Output of a DFT surrogate for known or invented materials (not first-principles results):

Calculations on Nb$_2$VIr (space group Ama2, No. 40) with ML-r²SCAN yield a bulk modulus of 240 GPa.

With ML-r²SCAN, we obtain for the (30$\bar{3}$2) facet of CaLa$_2$Cu$_6$ (space group P6/mmm, No. 191) a surface energy of 0.99 J/m2.